Estimates, from a fitted model

For each compound: ML-estimated Debye temperature θ_D [K]; ML-estimated shear modulus [GPa]; ML-estimated formation enthalpy [eV per atom]
PbNbSe₂ (P-6m2), 164, 22.6, -0.82
Sn₂Ru₂Sc, 294, 59, -0.48
Cu₁₃Mn, 332, 51, 0.01
HgLaPO, 233, 31.4, -1.83
Ti₀.₁W₀.₉B₂, 650, 216, -0.39
MgSb2, 208, 15.3, -0.27
TaSm, 176, 30.0, 0.06
Si2Ru, 600, 114, -0.50
BaNaSeF, 255, 22.4, -2.66
Hf₀.₉Zr₀.₁Pd₂Sn (I4/mmm), 210, 39.3, -0.80
Ni₄GdAs₂ (P4₂/mnm), 335, 59, -0.64
MnTaGe, 366, 92, -0.35
Ga₃Mn₂Zr₃, 357, 66, -0.52
PtBi₂Zr₆, 259, 56, -0.65
ReFeSr₂O₆, 404, 60, -2.42
HoIr₂Si₁.₉Ge₀.₁, 322, 90, -1.06